ML estimates (not calculations).

[ML-HSE06 hybrid DFT] Cu5ReAg5Pb2O16 (Pmm2): estimated VBM–CBM gap = 0.00 eV
[ML-HSE06 hybrid DFT] La₂SiN₂ (Cmce): estimated VBM–CBM gap = 0.00 eV
[ML-HSE06 hybrid DFT] Mg₈Ir₂Pt (C2): estimated VBM–CBM gap = 0.00 eV
[ML-HSE06 hybrid DFT] Cs₂Rb₄PoSb₄O₂ (P1): estimated VBM–CBM gap = 1.48 eV
[ML-HSE06 hybrid DFT] RhAsO (P2₁3): estimated VBM–CBM gap = 1.88 eV
[ML-HSE06 hybrid DFT] Sr(CH₃)OH (P2₁/c): estimated VBM–CBM gap = 6.00 eV
[ML-HSE06 hybrid DFT] V₃Pd₂Pt₄Se₁₄ (P1̄): estimated VBM–CBM gap = 0.07 eV
[ML-HSE06 hybrid DFT] C₂₂H₃₂N₁₂O₁₀Hg (P1̄): estimated VBM–CBM gap = 3.93 eV
[ML-GW (G0W0@r2SCAN)] Rb₂Se₂O₇ (Pnma): estimated VBM–CBM gap = 7.33 eV
[ML-HSE06 hybrid DFT] C₆H₁₁N₂O₄As (P1̄): estimated VBM–CBM gap = 4.98 eV
[ML-HSE06 hybrid DFT] InRhO₃ (Pnma): estimated VBM–CBM gap = 2.13 eV
[ML-HSE06 hybrid DFT] La16SiC7S8 (P-1): estimated VBM–CBM gap = 0.00 eV
[ML-HSE06 hybrid DFT] K₅Rb₅I₆Br₄ (Cmcm): estimated VBM–CBM gap = 4.90 eV
[ML-HSE06 hybrid DFT] PbSrFe2I4 (C2/m): estimated VBM–CBM gap = 2.03 eV
[ML-DD-RSH-CAM with spin-orbit coupling] NdTa7O19 (P-6c2) (remark: 4f levels left out): estimated VBM–CBM gap = 5.67 eV
[ML-HSE06 hybrid DFT] Am₇Ir₁₆O₄₅(BO₃) (P31m): estimated VBM–CBM gap = 0.00 eV